A machine-learned model estimated all of the following values to approximate the stated functional; they are not calculations or measurements. Some random noise has been added.

The value we adopt for the ML-predicted HSE06 pair binding energy (neutral pair from neutral constituents, isolated defects minus complex) of a Mg-for-Ge substitution next to C at an interstitial site (Mg_Ge–C_i) in zinc-blende SiGe (an ordered alloy) is 2.5 eV.
With exchange and correlation described by ML-predicted HSE06, the pair binding energy (energy released on pairing) for neutral pair from neutral constituents for the C–Ag complex (CSi–AgSi) in zinc-blende Si0.5Ge0.5 (an ordered alloy) is 0.1 eV.
As for Mn on Ge's site next to interstitial Cu in zinc-blende SiGe (F-43m, an ordered alloy), the complex binding energy (> 0 is attractive) for neutral defects with ML-predicted HSE06 comes out at 1.5 eV.
The value we adopt for the ML-predicted r²SCAN bulk-to-interface segregation energy of Zn (hcp) on Si(111) with one Nb atom in an interstitial position at the interface (remark: an idealized interface) is about -1.5 eV.
Within ML-predicted HSE06, the pair binding energy (positive if bound) for neutral defects for a Sr_{Al}-N_{As} pair in B3 aluminum arsenide comes to 1.5 eV.
The ML-predicted HSE06 binding energy (positive if they attract) (between neutral defects) for chlorine incorporated on the oxygen sublattice complexed with sulfur incorporated on the oxygen sublattice in cubic Y₂O₃ (Ia3̄) is 0.38 eV.
For interstitial Cu next to interstitial Hf in ceria (CeO2) (Fm-3m), ML-predicted HSE06 gives the complex binding energy for neutral pair from neutral constituents (> 0 is attractive) as about 0.6 eV.
Property: pair binding energy for neutral pair from neutral constituents (energy released on pairing); system: Sn on Si's site next to interstitial Fe in zinc-blende SiGe (F-43m, an ordered alloy); ML-predicted HSE06 value: 0.25 eV.
In ML-predicted HSE06, the association energy (neutral defects, energy cost of separating the pair) associated with a pair made of Pt at an interstitial site and Mn at an interstitial site in zincblende SiGe (an ordered alloy) is 1.10 eV.
System: the Y0.6B0.4O1.5/Si(100) heterointerface hosting interstitial S (remark: an idealized interface; a learned potential made the glass); functional: ML-predicted r²SCAN; solute segregation energy (energy with the dopant at its preferred interface site less that with it in the semiconductor): -2.5 eV.
The ML-predicted HSE06 number for the incremental binding energy (separate cluster and interstitial minus the combined complex, all neutral) of the W_i defect bound to a vacancy with one N on neighbouring lattice sites in Si-I is 3.42 eV.
In the case of interstitial Zn next to substitutional Ru in α-Ge, the E_bind for neutral defects (isolated defects minus complex) from ML-predicted HSE06 is 1.5 eV.
For reference, the ML-predicted HSE06 binding energy (positive if they attract) (between neutral defects) for As on N's site next to Be on B's site in BN (F-43m) is 0.96 eV.
As for Al(Si)-Sb(O) in alpha-quartz SiO2, the E_bind for neutral defects (> 0 is attractive) with ML-predicted HSE06 comes out at 2.3 eV.
For a system consisting of the Mo vacancy as a nearest neighbour of one Sr atom in place of a host Te atom in ML MoTe2, the ML-predicted HSE06 pair binding strength (energy by which the neutral pair lies below its separate neutral constituents) is about 1.87 eV.
